Formula	Symmetry	Method	Remark	Result
Cs₄In₂S₅	P1̄, No. 2	ML-r²SCAN+rVV10	-	shear modulus of elasticity 7 GPa
β-Al₀.₂₅In₀.₂₅Ga₁.₅O₃/β-Ga₀.₅Al₁.₅O₃ heterojunction, (010) orientation, at the in-plane lattice constant of β-Ga₂O₃	-	an ML model of a dielectric-dependent hybrid+SOC	this method failed a lab check	electron barrier from β-Al₀.₂₅In₀.₂₅Ga₁.₅O₃ into β-Al₁.₅Ga₀.₅O₃ 1.5 eV
Ba₂Nb₅O₉(001) (P4/mmm)/Rh(111) (Fm3̄m) stack, fit 2	-	ML-r²SCAN+rVV10	this method failed a lab check	work of separation (WoS) 2.2 J/m²
K5SeBrCl2	Immm	ML-r²SCAN+rVV10	-	conduction-band effective mass 0.4 mₑ